Estimates, from a fitted model

ML-estimated Debye temperature [kelvins]:
Ta2V3.51Si0.49 is 360
HfAs₂ is 350
ZrBe₁₃ is 990
Cd₂Ru₀.₅As₁.₅O₇ is 340
Rb₇Eu₃Cr₄O₂₀ is 250
YbHfMo is 180
ErCo₁₀Ir₂ is 360
Y₆Pd₇Au₄ is 210